Predictions of a model fitted to DFT:

ML-r²SCAN+rVV10 run on amorphous Zr–B–H (16 at.% Zr, 61 at.% B and 23 at.% H, mass density 2.525 g cm⁻³) (remark: a learned potential made the glass) finished: formation energy = -0.10 eV/atom
ML-r²SCAN+rVV10 run on amorphous Fe47Hf41B12 oxynitride with 50% N (remark: a learned potential made the glass) finished: formation energy = -1.90 eV/atom
ML-r²SCAN+rVV10 run on amorphous B–C (62 at.% B and 38 at.% C, mass density 2.531 g cm⁻³) (remark: a learned potential made the glass) finished: formation energy = 0.34 eV/atom
ML-r²SCAN+rVV10 run on amorphous tungsten germanium oxide (Ge/(W+Ge) = 0.05) (remark: a learned potential made the glass) finished: formation energy = -2.19 eV/atom
ML-r²SCAN+rVV10 run on amorphous Zr18Se82 (remark: a learned potential made the glass) finished: formation energy = -0.51 eV/atom
ML-r²SCAN+rVV10 run on amorphous Hf62Si19La15Ni4 oxide (remark: a learned potential made the glass) finished: formation energy = -3.56 eV/atom
ML-r²SCAN+rVV10 run on amorphous hafnium yttrium strontium oxide (Y/(Hf+Y+Sr) = 0.35, Sr/(Hf+Y+Sr) = 0.05) (remark: a learned potential made the glass) finished: formation energy = -3.77 eV/atom
ML-r²SCAN+rVV10 run on amorphous Te46Zn44N10 oxide (remark: a learned potential made the glass) finished: formation energy = -1.33 eV/atom
ML-r²SCAN+rVV10 run on amorphous Ge–Sb–Te–Se (11 at.% Ge, 30 at.% Sb, 7 at.% Te and 52 at.% Se) (remark: a learned potential made the glass) finished: formation energy = -0.16 eV/atom
ML-DFT-r2SCAN run on Co–Zr–P glass (83 at.% Co, 9 at.% Zr and 8 at.% P) (remark: a learned potential made the glass) finished: formation energy = -0.07 eV/atom
ML-r²SCAN+rVV10 run on amorphous silicon potassium boron oxide (K/(Si+K+B) = 0.19, B/(Si+K+B) = 0.15) (remark: a learned potential made the glass) finished: formation energy = -2.83 eV/atom
ML-r²SCAN+rVV10 run on amorphous niobium zirconium oxide (Zr/(Nb+Zr) = 0.44) (remark: a learned potential made the glass) finished: formation energy = -3.18 eV/atom
ML-r²SCAN+rVV10 run on amorphous YZrON (19.9 at.% Y, 18.4 at.% Zr, 51.8 at.% O and 9.9 at.% N) (remark: a learned potential made the glass) finished: formation energy = -3.41 eV/atom
ML-r²SCAN+rVV10 run on amorphous tantalum zinc titanium germanium oxide (Zn/(Ta+Zn+Ti+Ge) = 0.3, Ti/(Ta+Zn+Ti+Ge) = 0.13, Ge/(Ta+Zn+Ti+Ge) = 0.12) (remark: a learned potential made the glass) finished: formation energy = -2.61 eV/atom
ML-r²SCAN+rVV10 run on amorphous Ge61Ti20Zr16Nb3 oxide (remark: a learned potential made the glass) finished: formation energy = -2.36 eV/atom
ML-r²SCAN+rVV10 run on amorphous aluminum zirconium magnesium oxide (Zr/(Al+Zr+Mg) = 0.12, Mg/(Al+Zr+Mg) = 0.09) (remark: a learned potential made the glass) finished: formation energy = -3.26 eV/atom
ML-r²SCAN+rVV10 run on amorphous As–Sb–S (33 at.% As, 28 at.% Sb and 39 at.% S) (remark: a learned potential made the glass) finished: formation energy = -0.05 eV/atom
ML-r²SCAN+rVV10 run on amorphous Sn–Ge–Te (9 at.% Sn, 17 at.% Ge and 74 at.% Te) (remark: a learned potential made the glass) finished: formation energy = 0.04 eV/atom
ML-r²SCAN+rVV10 run on amorphous In–Sb–Te (27 at.% In, 12 at.% Sb and 61 at.% Te) (remark: a learned potential made the glass) finished: formation energy = -0.21 eV/atom
ML-r²SCAN+rVV10 run on amorphous Sb12As9Se63S16 (remark: a learned potential made the glass) finished: formation energy = 0.00 eV/atom
ML-r²SCAN+rVV10 run on amorphous SiMgON (31.9 at.% Si, 5.2 at.% Mg, 51 at.% O and 12 at.% N) (remark: a learned potential made the glass) finished: formation energy = -2.54 eV/atom
ML-r²SCAN+rVV10 run on amorphous NbZrON (16.9 at.% Nb, 16.3 at.% Zr, 50.8 at.% O and 16 at.% N) (remark: a learned potential made the glass) finished: formation energy = -2.79 eV/atom
ML-r²SCAN+rVV10 run on amorphous SiBGeZrON (22.5 at.% Si, 12.4 at.% B, 2.3 at.% Ge, 1.6 at.% Zr, 41 at.% O and 20.2 at.% N) (remark: a learned potential made the glass) finished: formation energy = -2.12 eV/atom
ML-r²SCAN+rVV10 run on amorphous Ga–Ge–Sb–Te (26 at.% Ga, 25 at.% Ge, 27 at.% Sb and 22 at.% Te) (remark: a learned potential made the glass) finished: formation energy = 0.00 eV/atom
ML-r²SCAN+rVV10 run on amorphous Zr52Hf32Y16 oxide (remark: a learned potential made the glass) finished: formation energy = -3.73 eV/atom
ML-r²SCAN+rVV10 run on amorphous As29Ge8Se58Si5 (remark: a learned potential made the glass) finished: formation energy = -0.12 eV/atom
ML-r²SCAN+rVV10 run on amorphous Pt7P6Sb9Te78 (remark: a learned potential made the glass) finished: formation energy = 0.05 eV/atom
ML-r²SCAN+rVV10 run on amorphous Sb51Al23Te26 (remark: a learned potential made the glass) finished: formation energy = -0.13 eV/atom
ML-r²SCAN+rVV10 run on amorphous Nb40Fe31Ti29 oxide (remark: a learned potential made the glass) finished: formation energy = -2.81 eV/atom
ML-DFT-r2SCAN run on Y–Sn glass (55 at.% Y and 45 at.% Sn) (remark: a learned potential made the glass) finished: formation energy = -0.51 eV/atom
ML-r²SCAN+rVV10 run on amorphous YZrON (35.6 at.% Y, 8.3 at.% Zr, 28 at.% O and 28 at.% N) (remark: a learned potential made the glass) finished: formation energy = -2.67 eV/atom
ML-r²SCAN+rVV10 run on amorphous Al71Si18W11 oxide (remark: a learned potential made the glass) finished: formation energy = -3.00 eV/atom